ML-r²SCAN+rVV10 gives monoclinic SrYGaGeO$_{6}$ [Pc] a mean lattice thermal conductivity with one isotope of each element at 300 K by the Boltzmann equation in r2SCAN of 5.4 W/(m K). ML-r²SCAN predicts that MnSc2HfS6 [R3] (at 300 K) has an isotopically pure lattice thermal conductivity of 2.90 W/(m K). ML-r²SCAN predicts that orthorhombic Zn$_{2}$SiO$_{4}$ [Cmc2$_{1}$] has a mean lattice thermal conductivity with one isotope of each element at 300 K by the Boltzmann equation in r2SCAN of 10.5 W/(m K). ML-r²SCAN gives monoclinic Mg$_{2}$ZnPN [P2$_{1}$/m] (at 300 K) an isotopically pure lattice thermal conductivity of 4.2 W/(m K). ML-r²SCAN+rVV10 gives monoclinic Li$_{9}$Er$_{3}$MgI$_{19}$Br [C2] (at 300 K) an isotopically pure lattice thermal conductivity of 0.45 W/(m K). ML-r²SCAN+rVV10 gives tetragonal K$_{2}$CaV$_{2}$O$_{7}$ [P$\bar{4}$2$_{1}$m] (temperature: 300) a mean lattice thermal conductivity with one isotope of each element at 300 K by the Boltzmann equation in r2SCAN of 0.89 W/(m K). ML-r²SCAN gives tetragonal Ba(O$_{2}$)$_{2}$ [P4$_{2}$/mnm] (at 300 K) an isotopically pure lattice thermal conductivity of 1.68 W/(m K). ML-r²SCAN gives hexagonal TmCuO$_{2}$ [P6$_{3}$/mmc] a mean lattice thermal conductivity with one isotope of each element at 300 K by the Boltzmann equation in r2SCAN of 22.8 W/(m K). ML-r²SCAN predicts that Mn2TiO6 [P-31m] (at 300 K) has an isotopically pure lattice thermal conductivity of 15.6 W/(m K). ML-r²SCAN+U gives cubic Ba$_{2}$CuMoO$_{6}$ [Fm$\bar{3}$m] (at 300 K) an isotopically pure lattice thermal conductivity of 4.3 W/(m K). ML-r²SCAN predicts that Rb2CuAuH6 [I4/mmm] (temperature: 300) has a mean lattice thermal conductivity with one isotope of each element at 300 K by the Boltzmann equation in r2SCAN of 1.59 W/(m K). ML-r²SCAN predicts that cubic ordered Zn$_{0.75}$Mg$_{0.25}$Se [P$\bar{4}$3m] has a mean lattice thermal conductivity with one isotope of each element at 300 K by the Boltzmann equation in r2SCAN of 13.7 W/(m K). ML-r²SCAN+rVV10 predicts that orthorhombic CsScCdTe$_{3}$ [Cmcm] (at 300 K) has an isotopically pure lattice thermal conductivity of 1.05 W/(m K). ML-r²SCAN predicts that orthorhombic Ca$_{2}$NiF$_{6}$ [Cmc2$_{1}$] (at 300 K) has an isotopically pure lattice thermal conductivity of 2.39 W/(m K). ML-r²SCAN predicts that rhombohedral TiNb(PO$_{4}$)$_{3}$ [R3c] (at 300 K) has an isotopically pure lattice thermal conductivity of 1.41 W/(m K). ML-r²SCAN predicts that triclinic Ba$_{4}$La$_{4}$Lu$_{3}$Ni$_{4}$BO$_{20}$ [P$\bar{1}$] (at 300 K) has an isotopically pure lattice thermal conductivity of 1.83 W/(m K). ML-r²SCAN predicts that triclinic Cs$_{2}$Li$_{2}$SnO$_{4}$ [P$\bar{1}$] (temperature: 300) has a mean lattice thermal conductivity with one isotope of each element at 300 K by the Boltzmann equation in r2SCAN of 0.93 W/(m K). ML-r²SCAN+rVV10 predicts that rhombohedral GaAg$_{7}$Bi$_{7}$SbSe$_{17}$ [R$\bar{3}$m] (at 300 K) has an isotopically pure lattice thermal conductivity of 0.53 W/(m K). ML-r²SCAN+rVV10 gives NaZnAs [P63/mmc] a mean lattice thermal conductivity with one isotope of each element at 300 K by the Boltzmann equation in r2SCAN of 3.6 W/(m K). ML-r²SCAN+rVV10 predicts that rhombohedral SrHfN$_{2}$ [R$\bar{3}$m] (temperature: 300) has a mean lattice thermal conductivity with one isotope of each element at 300 K by the Boltzmann equation in r2SCAN of 7.6 W/(m K). ML-r²SCAN predicts that monoclinic CsK$_{3}$Ge$_{3}$As$_{4}$ [C2/m] (temperature: 300) has a mean lattice thermal conductivity with one isotope of each element at 300 K by the Boltzmann equation in r2SCAN of 0.58 W/(m K). ML-r²SCAN predicts that tetragonal Rb$_{2}$Hg$_{6}$S$_{7}$ [P4$_{2}$nm] (temperature: 300) has a mean lattice thermal conductivity with one isotope of each element at 300 K by the Boltzmann equation in r2SCAN of 0.312 W/(m K). ML-r²SCAN+rVV10 gives monoclinic RbGdGeS$_{4}$ [P2$_{1}$] (at 300 K) an isotopically pure lattice thermal conductivity of 1.03 W/(m K). ML-r²SCAN predicts that monoclinic Li$_{2}$ZnSnSeS$_{3}$ [Cm] (at 300 K) has an isotopically pure lattice thermal conductivity of 8.8 W/(m K). ML-r²SCAN gives tetragonal La$_{2}$Zn$_{2}$SbAsO$_{2}$ [P4mm] (at 300 K) an isotopically pure lattice thermal conductivity of 4.2 W/(m K). ML-r²SCAN+rVV10 predicts that FrLa5Te8 [P2] (temperature: 300) has a mean lattice thermal conductivity with one isotope of each element at 300 K by the Boltzmann equation in r2SCAN of 0.76 W/(m K). ML-r²SCAN gives CsLaCdSe3 [Cmcm] (at 300 K) an isotopically pure lattice thermal conductivity of 0.95 W/(m K). ML-r²SCAN+rVV10 gives NaInTe2 [R-3m] a mean lattice thermal conductivity with one isotope of each element at 300 K by the Boltzmann equation in r2SCAN of 1.34 W/(m K). ML-r²SCAN predicts that rhombohedral RbGdO$_{2}$ [R$\bar{3}$m] (at 300 K) has an isotopically pure lattice thermal conductivity of 6.9 W/(m K). ML-r²SCAN gives triclinic Li$_{2}$TaVO$_{4}$ [P$\bar{1}$] (at 300 K) an isotopically pure lattice thermal conductivity of 8.9 W/(m K). ML-r²SCAN gives TiGe9O20 [C2/m] (at 300 K) an isotopically pure lattice thermal conductivity of 27.5 W/(m K). ML-r²SCAN gives triclinic C$_{14}$H$_{12}$N$_{6}$S$_{2}$ [P$\bar{1}$] (temperature: 300) a mean lattice thermal conductivity with one isotope of each element at 300 K by the Boltzmann equation in r2SCAN of 1.60 W/(m K).